Rough figures, taken from calculations and perturbed at random.

Property: conduction band offset ΔEc (positive if lower in InP); system: the InP/In0.9375Ga0.0625As0.25P0.75 heterojunction grown on InP(110); approximate HSE06+SOC value: about -0.25 eV.
Modelling the Ge/Si(110) heterojunction with Pb on an interfacial Ge or Si site (1.59·10¹⁴ at./cm²) with approximate r²SCAN, one finds that the shift in the band lineup of Ge with respect to Si is 0.0 eV.
With exchange and correlation described by approximate r²SCAN, the relative solute energy in bulk Si0.75Ge0.25 (solute in bulk Si taken as zero) for H as an interstitial at the interface of Si0.75Ge0.25 on Si(001) (1.69×10¹⁴ per cm²) (remark: the alloy is an ordered stand-in) is about 0.03 eV.
Approximate r²SCAN puts the metastable E(-1/-2) - E_VBM for S on O's site next to Si on Hf's site in monoclinic HfO2 (P21/c) (remark: some electrons of S_O–Si_Hf(-2) may be the host's own; a level of S_O–Si_Hf may be missing) at 4.4 eV.
Question: For triclinic HfZrO4(101) [baddeleyite (-101)] deposited on CaGeN2(100), what is the conduction band offset ΔEc (positive if lower in CaGeN2) in approximate r²SCAN+rVV10 with HSE06 band edges? Answer: about -0.9 eV.
The diffusivity activation energy EA obtained with approximate r²SCAN for vacancy-assisted diffusion of substitutional Re on Ir sites in fcc iridium is about 5.0 eV.
Estimated Eb (solute–vacancy, positive = attractive) for vacancy-assisted diffusion of substitutional Sn on Ta sites in bcc tantalum metal (approximate r²SCAN): about 0.32 eV.
This section concerns zinc sitting on aluminum or gallium sites where the AlN layer meets the underlying GaN(0001) (2.85·10¹⁴ at./cm²), whose partition energy in AlN relative to GaN in approximate r²SCAN is about 0.3 eV.
In the approximate r²SCAN (Ansatz, unrelaxed, k points: 4) description of Ga for Si in the film (site 1, with 2 Ti and 4 Si as neighbours) at a contact of amorphous Ti0.50Si0.50 on Si, sample 6, the ΔE_seg (bulk reference) is about -0.9 eV.
Property: migration barrier Em in the [0 0 1] direction; system: interstitial Mg (Mg(i)) diffusion in rutile germanium oxide (q=+2); approximate HSE value: 0.1 eV.
With exchange and correlation described by approximate HSE, the metastable E_CBM - E(-1/-2) for a nearest-neighbor Zn(Al)–F(O) pair in corundum (aluminium oxide) is 1.28 eV.
Q: What is the approximate dielectric-dependent hybrid+SOC valence band offset ΔEv (positive if lower in β-Al0.25Ga1.75O3) for the β-Al1.25In0.5Ga0.25O3/β-(AlxGa1−x)2O3 (x = 0.125) heterojunction grown on β-Al1.25In0.5Ga0.25O3(001) (remark: this method failed a lab check: barrier for holes)? A: about 0.0 eV.
The conduction band offset ΔEc (positive if lower in PtSeS) obtained with approximate r²SCAN+rVV10 with HSE06 band edges for 1L-WTeS/1L-PtSeS is 0.49 eV.
The strongest segregation energy for Ta-doped Ti at 850 K, according to approximate r²SCAN, is -0.4 eV.
The approximate r²SCAN migration barrier ΔEm in all three dimensions (upper limit) for vacancy-assisted diffusion of substitutional Y on Ti sites in rutile titania (q=-5) (remark: The guest and the vacancy have formal charges of one sign, so they may repel, and be kept together only by the definition) is about 2.4 eV.
The approximate HSE prediction for the E(+1/0) - E_VBM of a nearest-neighbor Sb(Si)–Pt(Si) pair in diamond cubic elemental silicon (#227) is 0.56 eV.
The entry for Se_Ge at the GaAs/Ge(001) heterointerface (1.55·10¹⁴ at./cm²) records the approximate r²SCAN energy at the substitutional site in the third Ge atomic layer relative to the main interface site as 0.36 eV.
The approximate r²SCAN result for the 3D migration barrier of interstitial Mo (Mo(i)) diffusion in zinc-blende aluminium arsenide (q=0) (remark: At the highest saddle the closed shell isn't the lowest electronic state; If the spin changes on the way, to 4 unpaired electrons, the barrier in r2SCAN could be as low as 2.25 eV; If the spin changes on the way, to 4 unpaired electrons, the barrier in HSE06 could be as low as 2.22 eV; If the spin changes on the way, to 2 unpaired electrons, the barrier in r2SCAN in the smaller cell could be as low as 2.72 eV) is 3.5 eV.
